## triclinic Ba<sub>8</sub>Cu<sub>7</sub>NiPt<sub>4</sub>O<sub>24</sub> in P1
ML-HSE06 hybrid DFT results
estimated band gap: 2.54 eV

## monoclinic BaMg<sub>3</sub>TiN<sub>4</sub> in C2/m
ML-HSE06 hybrid DFT results
estimated band gap: 3.26 eV

## monoclinic ordered Ga<sub>0.0625</sub>Al<sub>1.9375</sub>GeTe in P2
ML-HSEsol results
estimated band gap: 1.38 eV

## trigonal PaCr<sub>2</sub>InCl<sub>10</sub> in P-31m
ML-HSE06 hybrid DFT results
estimated band gap: 1.72 eV

## rhombohedral CoGaO<sub>3</sub> in R-3c
ML-HSE06 hybrid DFT results
estimated band gap: 3.75 eV

## tetragonal ordered Hf<sub>0.5</sub>Zr<sub>0.5</sub>NiAgAu in I-4m2
ML-HSE06 hybrid DFT results
estimated band gap: 0.00 eV

## triclinic Na<sub>8</sub>ZrTa<sub>6</sub>Nb<sub>2</sub>N<sub>2</sub>O<sub>29</sub> in P-1
ML-DD-r²SCANH with spin-orbit coupling results
estimated band gap: 4.83 eV

## monoclinic FrCs<sub>5</sub>I<sub>3</sub>Br<sub>3</sub> in C2/c
ML-HSE06 hybrid DFT results
estimated band gap: 4.94 eV